These calculated values have been blurred a little, so none is exact

crystal; space group; system; theory; remark; result
HfZrO4; Pc; Ga–Al defect pair (Ga_Hf–Al_Zr), long-range-ordered alloy; approximate HSE06; the host may rearrange around Al_Zr–Ga_Hf(0); binding energy (Al_Zr^0 + Ga_Hf^0 → (Al_Zr–Ga_Hf)^0, energy released on pairing) 1.26 eV
zinc-blende AlAs; -; interstitial O (O_i) diffusion, q = 0; approximate r2SCAN; The program warned of excitonic_instability at the lowest form or on the highest hop, so an electronic state may not be the lowest; three-dimensional migration energy 1.54 eV
sphalerite ZnSe; -; H–H defect pair (H_i–H_i); approximate HSE06; -; transition level ε(0/2+) measured from the VBM -0.16 eV
zinc-blende ZnS; -; interstitial Ga (Ga_i) diffusion, q = +1; approximate HSE06; -; three-dimensional migration energy 0.71 eV
beta-Si3N4; P63/m; O–C defect pair (O_i–C_Si); approximate HSE06; "some electrons of C_Si–O_i(-6) may be the host's own; C_Si–O_i(-6) may not be converged; C_Si–O_i can rearrange into a lower defect; C_Si(-4) can rearrange into a lower defect; some electrons of C_Si(-4) may be the host's own; C_Si(-4) may not be converged; the host may rearrange around O_i(-2)"; binding energy (Fermi energy at the conduction band edge, energy released on pairing) -1.96 eV
monoclinic ZrO2; -; N–Ca defect pair (N_O–Ca_Zr); approximate HSE06; the host may rearrange around Ca_Zr–N_O(0); binding energy (Ca_Zr^2- + N_O^2+ → (Ca_Zr–N_O)^0, energy released on pairing) 1.09 eV
low quartz (SiO2); -; F–C defect pair (F_O–C_Si); approximate HSE06; the host may rearrange around F_O(0); binding energy (neutral defects, energy released on pairing) 2.3 eV
β-Ga2O3; -; interstitial H (H_i) diffusion, q = +1; approximate r2SCAN; -; [0 1 0] migration barrier 0.34 eV
wurtzite GaN; -; Li–In defect pair (Li_Ga–In_Ga); approximate HSE06; -; binding energy (In_Ga^0 + Li_Ga^+ → (In_Ga–Li_Ga)^+, energy released on pairing) 0.26 eV
ZB GaAs; -; Li–N defect pair (Li_i–N_As); approximate HSE06; -; binding energy (neutral defects, energy released on pairing) -0.46 eV
HfSiO4; I41/amd; P on Si's site next to Si on Hf's site; approximate HSE06; "P_Si–Si_Hf(-5) can rearrange into a lower defect; P_Si–Si_Hf(-5) may not be converged; some electrons of P_Si(-5) may be the host's own; P_Si(-5) may not be converged"; binding energy (Fermi energy at the conduction band edge, energy released on pairing) 0.43 eV
wurtzite ZnO; P63mc; vacancy–In defect pair (v_O–In_Zn); approximate HSE06; -; binding energy (Fermi energy at mid-gap, energy released on pairing) -0.11 eV
zinc-blende BAs; -; migration of the Mg_B–v_B pair, q = -4; approximate HSE06; "The guest and the vacancy have formal charges of one sign, so they may repel, and be kept together only by the definition; The r2SCAN search in 216 sites also met a path whose top is at only about 3.3 eV; The program warned of excitonic_instability at the lowest form or on the highest hop, so an electronic state may not be the lowest; At the highest saddle the closed shell isn't the lowest electronic state; In r2SCAN a state with 2 unpaired electrons is lower at the lowest form or the saddle, and no path was calculated in it"; three-dimensional migration energy 4.13 eV
2H-WS2; P63/mmc; Nb on W's site next to interstitial H; approximate HSE06; -; binding energy (neutral defects, energy released on pairing) 1.93 eV
hcp Co; -; migration of the W_Co–v_Co pair; approximate r2SCAN; -; three-dimensional migration energy 0.81 eV
monoclinic HfO2; -; Li–Mg defect pair (Li_i–Mg_Hf); approximate HSE06; the host may rearrange around Mg_Hf–Li_i(+1); binding energy (Mg_Hf^0 + Li_i^+ → (Mg_Hf–Li_i)^+, energy released on pairing) 0.61 eV
InGaZnO4; P2/m; O–Mg defect pair (O_i–Mg_Zn), long-range-ordered alloy; approximate HSE06; -; binding energy (Mg_Zn^0 + O_i^0 → (Mg_Zn–O_i)^0, energy released on pairing) -0.15 eV
bixbyite In2O3; -; H–vacancy defect pair (H_i–v_In); approximate HSE06; -; binding energy (v_In^3- + H_i^+ → (v_In–H_i)^2-, energy released on pairing) 3.12 eV
bixbyite Y2O3; -; O–Ge defect pair (O_i–Ge_Y); approximate HSE06; the host may rearrange around Ge_Y–O_i(+3); binding energy (Ge_Y^+ + O_i^2+ → (Ge_Y–O_i)^3+, energy released on pairing) 0.94 eV
hexagonal La2O3; -; vacancy–Sr defect pair (v_O–Sr_La); approximate HSE06; -; binding energy (Sr_La^- + v_O^2+ → (Sr_La–v_O)^+, energy released on pairing) 0.69 eV
wurtzite AlN; -; Y–Be defect pair (Y_Al–Be_Al); approximate HSE06; the host may rearrange around Be_Al–Y_Al(+1); transition level ε(0/+) measured down from the CBM 5.27 eV
corundum (Al2O3); -; C–C defect pair (C_O–C_O); approximate HSE06; a level of C_O–C_O may be missing; binding energy (C_O^- + C_O^0 → (C_O–C_O)^-, energy released on pairing) 2.48 eV
2H-WSe2; -; vacancy–Ta defect pair (v_W–Ta_W); approximate HSE06; at or just beyond a band edge in HSE06; transition level ε(0/+) measured from the VBM -0.26 eV
zinc-blende SiGe; -; P–As defect pair (P_Si–As_Si), long-range-ordered alloy; approximate HSE06; "As_Si–P_Si(+1) can rearrange into a lower defect; As_Si–P_Si can rearrange into a lower defect"; transition level ε(+/2+) measured from the VBM 0.92 eV
periclase (MgO); -; Na–Na defect pair (Na_Mg–Na_Mg); approximate HSE06; -; binding energy (neutral defects, energy released on pairing) 0.8 eV
cubic InP; F-43m; Sn–P defect pair (Sn_In–P_In); approximate HSE06; -; binding energy (Fermi energy at the conduction band edge, energy released on pairing) 0.15 eV
CuAu-I ordered InGaAs2; -; Sn–S defect pair (Sn_In–S_As), long-range-ordered alloy; approximate HSE06; -; binding energy (S_As^+ + Sn_In^+ → (S_As–Sn_In)^2+, energy released on pairing) -0.65 eV
BN; F-43m; S on N's site next to S on N's site; approximate HSE06; -; binding energy (S_N^+ + S_N^+ + 2 e⁻ → (S_N–S_N)^0, energy released on pairing) 0.32 eV
4H-SiC; -; C–P defect pair (C_i–P_Si); approximate HSE06; -; transition level ε(0/+) measured from the VBM 1.59 eV
ceria (CeO2); Fm-3m; Sc on Ce's site next to a vacancy of O; approximate HSE06; -; transition level ε(+/2+) measured down from the CBM 2.66 eV
zinc-blende GaP; F-43m; H–Si defect pair (H_i–Si_Ga); approximate HSE06; -; binding energy (Si_Ga^+ + H_i^+ → (Si_Ga–H_i)^2+, energy released on pairing) -0.12 eV
zinc-blende CdTe; -; interstitial Mn (Mn_i) diffusion, q = +2, unpaired electrons: 5; approximate HSE06; The lowest form's or the saddle's largest moves, in the smaller cell and then in HSE06, add up to over 0.8 Å, so HSE06's value is less sure; three-dimensional migration energy 0.76 eV